formula; space group; system; theory; remark; result
(101) Ti5Ra14Si7Se8 surface; P4mm; -; ML-r²SCAN+D4; -; work function Φ 2.45 eV
(10-11) ReB3 surface; P63/mmc; -; ML-r²SCAN+rVV10; -; work function Φ 5.46 eV
molybdenum in iridium at 450 K; -; -; ML-r²SCAN; -; grain-boundary segregation free energy ΔG_seg -0.17 eV
Ba7Sr2Zn4O13; Fddd; -; ML-HSE; -; estimated band-gap energy 3.94 eV
NaCl(100) [Fm-3m] on top of Ag3AsS4(010) [Pmn21]; -; -; ML-r²SCAN+rVV10; this method failed a lab check; work of separation (WoS) 0.25 J m⁻²
RuO2(110) [P42/mnm] on top of La(111) [Fm-3m]; -; -; ML-r²SCAN+rVV10; this method failed a lab check; work of separation (WoS) 5.32 J m⁻²
AlRu4Zr3; Pmmm; -; ML-r²SCAN; -; enthalpy of formation -0.73 eV/atom
(110) Zn3Pd8La3 surface; C2/m; -; ML-r²SCAN; -; surface energy 1.17 J m⁻²
Zn6Sr3BaF20; C2/m; -; ML-r²SCAN; -; average electron effective mass 0.53 m_0
Mg3(VO4)2; Cmce; (130) surface; ML-r²SCAN+U; -; E_vac − E_VBM 7.62 eV
Cd(0001) on LiF(001) (rock salt structure); -; -; ML-r²SCAN+rVV10; this method failed a lab check; interfacial cleavage energy 0.29 J m⁻²
Pd3P2S8; P-3m1; hydrogen interstitial (H_i), at the defect's most favorable μ limit; ML-r²SCAN+rVV10 with HSE06 band edges; further charges may be stable; formation energy (EF = Eg/2) 1.15 eV
Hf5Te4(100) [I4/m] on top of BaSrTi2O6(110) [I4mm] [perovskite (100)]; -; -; ML-r²SCAN+rVV10; this method failed a lab check; work of separation (WoS) 1.05 J m⁻²
InAg4P10; R3m; -; ML-r²SCAN; -; electrical resistivity at 300 K 70 μΩ·cm
Ba7GeN6; Pbcn; antisite germanium on the nitrogen sublattice (GeN); ML-HSE; further charges may be stable; (+/0) defect level above the top of the valence band 0.84 eV
Ce6UO15; P3m1; -; ML-r²SCAN; -; average electron effective mass 26.6 m_0
glassy silicon yttrium oxide (Y/(Si+Y) = 0.3); -; -; ML-r²SCAN; a learned potential made the glass; formation energy E_f -3.17 eV/atom
Os(0001)/β-gallia-structured Ga2O3(100) stack; -; -; ML-r²SCAN+rVV10 with HSE06 band edges; -; n-SBH 0.62 eV
Sn(100)/quartz-structured GeO2(0001) stack; -; -; ML-r²SCAN+rVV10 with HSE06 band edges; -; n-SBH 0.28 eV
AlMo4Nb5; P4/mmm; -; ML-r²SCAN; -; plasma energy ħω_p 4.41 eV
interface of KTaO3 with LaScO3, coherently strained to (001)-oriented Ba0.5Sr0.5Zr0.5Ti0.5O3; -; -; an ML model of a dielectric-dependent hybrid with spin–orbit coupling; this method failed a lab check; conduction band step from KTaO3 to LaScO3 2.49 eV
fluorine in copper at 450 K; -; -; ML-r²SCAN; -; grain-boundary segregation free energy ΔG_seg -0.99 eV
Ag(001)/YF3(111) stack; -; -; ML-r²SCAN+rVV10; this method failed a lab check; interfacial cleavage energy 0.49 J m⁻²
NbMg3O4; I-43m; -; ML-r²SCAN; -; isotopically pure average lattice thermal conductivity at 300 K (r2SCAN, BTE) 16.3 W/m·K